{"formula": "AlNbO4", "sg": "C2/m", "case": "(111) surface, from the bulk band edges", "xc": "ML-r2SCAN", "valence band maximum below the vacuum level [eV]": 7.65}
{"formula": "LaCa2PN4", "sg": "I-42m", "case": "(101)-oriented surface, from the bulk band edges", "xc": "ML-r2SCAN", "valence band maximum below the vacuum level [eV]": 2.22}
{"formula": "arsenic telluride (As2Te3)", "sg": "C2/m", "case": "(101)-oriented surface, from the bulk band edges", "xc": "ML-r²SCAN+rVV10", "valence band maximum below the vacuum level [eV]": 4.94}
{"formula": "Ca2Al2GeO7", "sg": "P21", "case": "(100)-oriented surface, from the bulk band edges", "xc": "ML-HSE06", "valence band maximum below the vacuum level [eV]": 5.46}